Predictions of a model fitted to DFT for real and hypothetical materials (not calculations):

[ML-DFT-r2SCAN] MoN4TiZn2 (space group Pc, No. 7): enthalpy of formation = -0.7 eV/atom
[ML-DFT-r2SCAN] Cu15LiN32P16 (space group I-4, No. 82): estimated band gap = 2.2 eV
[ML-r2SCAN with HSE06's shift] amorphous Nb56La29Ti15 oxide (remark: a learned potential made the glass; this method failed a lab check): estimated Tauc bandgap E_g = 4.4 eV
[ML-r2SCAN+rVV10] monolayer α-In2Se3 (octahedral In down) on graphite: unrelaxed W_sep = 0.3 J m⁻²
[ML-r2SCAN+rVV10 with HSE06 band edges] Re(0001)/C(110) (diamond type) stack: n-type Schottky barrier height = 4.2 eV
[ML-HSE06+SOC] Mg0.125Cd0.125Zn0.75O/Al0.3125Ga0.6875N heterojunction, (0001) orientation, at the in-plane lattice constant of In0.3125Al0.6875N (remark: this method failed a lab check): band offset CBM(Al0.3125Ga0.6875N) − CBM(Mg0.125Cd0.125Zn0.75O) = 0.8 eV
[ML-r2SCAN+rVV10] KSe4Si2 (space group C2/m, No. 12): bulk modulus B = 19 GPa
[ML-r2SCAN+D3] amorphous Ga19S73Te8 (remark: a learned potential made the glass): formation energy per atom (ΔE_f) = -0.2 eV/atom
[ML-r2SCAN+rVV10] Ge10H12MnPa2O8S2 (space group P21/c): bulk modulus B = 22 GPa
[ML-DFT-HSE06] F3Y (space group Pnma, No. 62), O at the F position (remark: further charges may be stable): (0/-) charge transition level above the VBM = 4.3 eV
[ML-DFT-r2SCAN] CeF6Hg (space group Fm-3m, No. 225): m_h* = 1.6 m₀
[ML-DFT-r2SCAN] Ir4Si3 (space group R-3m), (0001) surface: work function = 5.1 eV
[ML-DFT-r2SCAN] GaMn7N2 (space group Fm-3m, No. 225), (1 1 0) slab: work function = 3.8 eV
[ML-r2SCAN with HSE06's shift] Ti21.4Lu14.3O64.3 glass (remark: a learned potential made the glass; this method failed a lab check): estimated Tauc bandgap E_g = 4.2 eV
[ML-HSE06+D3] GeS7Sb4 (space group P-3m1, No. 164), neutral vacancy on the S sublattice, S-rich: defect formation energy = 1.3 eV
[ML-r2SCAN with HSE06's shift] GeSbSe glass (atomic ratio Ge:Sb:Se = 39:44:17) (remark: a learned potential made the glass; this method failed a lab check): estimated Tauc bandgap E_g = 0.3 eV